Machine-learning estimates, not calculations

zinc-blende GaAs, As vacancy adjacent to the F-on-As substitution / ML-predicted HSE06 (remark: shallow levels aren't counted) / +1/0 level below the conduction band minimum: 0.47 eV
diamond cubic Si (space group Fd-3m), Se on Si's site next to interstitial Fe / ML-predicted HSE06 (remark: shallow levels aren't counted) / transition level below conduction band (+2/+1): 0.67 eV